Output of a DFT surrogate for known or invented materials:

Formula, Symmetry, Method, Result
Ca₂ScGaO, P4/mmm, ML-r²SCAN, Pugh ratio (K/G) 1.24
Ba₃Fe₃(AsO₄)₄, P2₁/c, ML-r2SCAN+U, splitting between the top valence band and the next same-spin band 0.00 eV